Approximate values from a learned model

compound; space group; case; functional; remark; result
Ba3Ca3TiS8; R-3m; -; ML-r2SCAN+rVV10; -; electron effective mass m* 1.74 m0
(C,Ge)Ox-inserted amorphous SiO2/HfO2 (inserted cations: 50% C, 50% Ge); -; -; ML-r2SCAN; "a learned potential made the glass; this method failed a lab check; the HfO2 is largely crystalline"; threshold voltage shift ΔVth -0.340 V
potassium(110) in contact with diniobium carbide (01−12); -; -; ML-r2SCAN+rVV10; this method failed a lab check; W_sep 0.93 J m⁻²
Tb3HfS6 (terbium hafnium sulfide); No. 11; -; ML-r2SCAN+rVV10; -; shear modulus G 43.2 GPa
Sr-Ni-Al compound Sr3Ni4Al7; No. 12; -; ML-r2SCAN; -; bare plasma frequency ωpl 3.39 eV
CaAu3Zn2; Cmcm; -; ML-r2SCAN; -; bare plasma frequency ωpl 4.66 eV
Sn(SBeN)2; No. 2; -; ML-r2SCAN and r2SCAN+rVV10; -; high-frequency relative permittivity 6.67
nickel antimonide (NiSb); No. 62; V_Ni^{×}, Ni-rich limit; ML-r2SCAN; -; E_form 0.55 eV
BiInS3 (bismuth indium sulfide); No. 6; -; ML-r2SCAN+rVV10; -; estimated E_gap 1.70 eV
Sc3AuC4 (scandium gold carbide); No. 71; -; ML-r2SCAN; -; shear modulus G 105 GPa
LiAuF4; C2/c; Li vacancy; ML-HSE06; further charges may be stable; charge-state transition level (0/1−) referenced to the VBM 0.80 eV
olivine-type CaMnGeO4; -; -; ML-r2SCAN+rVV10; -; directionally averaged lattice thermal conductivity κl at 300 K for a monoisotopic composition (Peierls–Boltzmann equation, r2SCAN) 5.4 W/m·K